Surrogate-model predictions

| crystal | space group | case | method | result |
|---|---|---|---|---|
| zinc-blende InP | F-43m | S on P's site next to interstitial vanadium (V, which isn't a vacancy) | ML-predicted HSE06 | complex binding energy (positive if bound) for EF = Ev + Eg/2 -0.3 eV |
| 4H-SiC | - | N on C's site next to Zn on C's site | ML-HSE06 | complex binding energy for total charge +1 0.56 eV |
| monoclinic HfO2 | - | nearest-neighbor pair of a lithium interstitial and tellurium on the oxygen site | ML-estimated HSE06 | complex binding energy, Te_O(+6) + Li_i(+1) → Te_O–Li_i(+7) -0.93 eV |
| c-Si | - | F interstitial directly beside S at a site normally held by Si | ML-estimated HSE06 | neutral binding energy 1.86 eV |
| cubic GaP | - | complex of In on the Ga site and Sr at a Ga site | ML-predicted HSE06 | charge-conserving binding energy for In_Ga(0) + Sr_Ga(-1) → In_Ga–Sr_Ga(-1) -0.03 eV |
| wurtzite AlN | - | C_Al-Ge_Al pair | ML-predicted HSE06 | binding energy (positive if they attract) (C_Al(0) + Ge_Al(+1) → C_Al–Ge_Al(+1)) 0.48 eV |
| hexagonal La2O3 | P-3m1 | nearest-neighbor pair of a Ta_La substitution and N on the O site | ML-HSE06 | defect-pair binding energy for N_O(+4) + Ta_La(+2) → N_O–Ta_La(+6) -0.08 eV |